ML estimates for possibly hypothetical materials

Compound; Space group; System; Functional; Remark; Result
Gd3O4; I4/mmm; -; ML-r²SCAN; -; ΔHf -3.44 eV per atom
CuInP4; F222; at 300 K; ML-r2SCAN+rVV10; -; lattice thermal conductivity κl in the absence of isotopic disorder 4.7 W/m·K
Mn2VSbO6; Pnma; -; ML-r2SCAN+U; -; estimated bandgap energy 1.59 eV
HgGa4Sb4Te; R3m; substitutional Al on the Te site, under the most favorable growth conditions for the defect; ML-r2SCAN+rVV10 with HSE06 band edges; further charges may be stable; defect formation enthalpy with the Fermi energy at midgap 1.18 eV
amorphous Sn0.42Ag0.41Te0.17; -; -; ML-r2SCAN+rVV10; a learned potential made the glass; formation energy 0.09 eV per atom
amorphous Si0.44Sr0.33Y0.23O1.56; -; -; ML-r2SCAN+rVV10; a learned potential made the glass; formation energy -3.36 eV per atom
In0.875Al0.125As0.8125Sb0.1875/InAs on InAs0.0625P0.9375(001); -; -; ML-HSE06+SOC; this method failed a lab check; Ev(first layer) - Ev(second layer) 0.17 eV
crystalline Ti3Ag/amorphous Al2O3, with 2 O/nm² at the interface; -; -; ML-r²SCAN; "a learned potential made the glass; this method failed a lab check"; Φm,eff 3.73 eV
Ag5(PO4)F2; Amm2; -; ML-HSE; -; estimated bandgap energy 1.45 eV
SrNd2Se4; P63cm; (10-10) surface; an ML model of the study of adsorption in HSE06 (starting from r2SCAN's structures); -; HSE06 adsorption energy of S -0.24 eV
FePtAsO6; Pm; -; ML-r2SCAN+U; -; modulus of elasticity in shear 97 GPa
RbHoS2(10-14) covered by TaC(100); -; -; ML-r2SCAN+rVV10 with HSE06 band edges; "this method failed a lab check; 4f levels left out"; electron barrier height 0.83 eV
Cu3NbS4(110)/Ag2GeS3(100) interface; -; -; ML-r2SCAN+rVV10 with HSE06 band edges; -; Ev(film) - Ev(substrate) 0.42 eV
Na(110) on W2B(101) (CuAl2 structure); -; -; ML-r2SCAN+rVV10; this method failed a lab check; ideal work of separation 1.57 J/m²
Ti3MoPt; Cmcm; -; ML-r²SCAN; -; plasma frequency ωp 3.01 eV
Sn4Ge3PbO16; C2/m; -; ML-HSE06+SOC; -; mh* 1.87 mₑ
YTaO4; C2/c; Ti on Ta's site, in the growth that favours it most; ML-r2SCAN with HSE06 band edges; further charges may be stable; defect formation enthalpy with the Fermi energy at midgap -0.23 eV
Be impurity in Cu at T = 700 K; -; -; ML-r²SCAN; -; segregation free energy at grain boundaries (ΔF_seg) -0.40 eV
alpha-cuprous aluminum chloride; -; substitutional Ni on the Cu site; ML-r2SCAN with HSE06 band edges; further charges may be stable; (1−/0) level relative to the valence band maximum 3.72 eV
K3NaPu2Cl8O4; P4/mmm; -; ML-r2SCAN+rVV10; -; mh* 4.1 mₑ
GdBrCl; R3m; -; ML-HSE; -; estimated bandgap energy 1.17 eV
Mg(0001)/KNdS2(0001); -; -; ML-r2SCAN+rVV10; this method failed a lab check; ideal work of separation 0.16 J/m²
amorphous Hf59Mg22Ge12Si7 oxide; -; -; ML-r2SCAN+rVV10; a learned potential made the glass; formation energy -3.30 eV per atom
MgYCuS3; C2; -; ML-r2SCAN+rVV10; -; bulk modulus K 73 GPa
Sr2ZnTeO6; P2_1/c; -; ML-r²SCAN; without LO-TO splitting; highest phonon wavenumber at q = 0 (without LO–TO splitting) 740 cm^-1
Be2Zn3Cd3Te8; P2_1; (100) surface; ML-r2SCAN+rVV10; -; ionization energy 5.52 eV
Ti3AlC2(0001)/KLaTe2(10-14); -; -; ML-r2SCAN+rVV10; this method failed a lab check; ideal work of separation 1.61 J/m²
La2CuAg; Amm2; (010) surface; ML-r²SCAN; -; E_vac − EF 2.79 eV
RbNaPtP2; Cmcm; substitutional Ir on the Na site, under the most favorable growth conditions for the defect; ML-r2SCAN with HSE06 band edges; further charges may be stable; defect formation enthalpy with the Fermi energy at midgap 2.31 eV
Sr3Al2O6; Pa-3; -; ML-r2SCAN+rVV10; -; ΔHf -3.25 eV per atom
RbLiBr2; Cmcm; (010) surface, from the bulk band edges; ML-HSE; -; ionization energy 6.48 eV
AgMg3; Pnma; -; ML-r2SCAN, quasi-harmonic to first order; -; average linear CTE at 300 K (r2SCAN) 19.4 10⁻⁶/K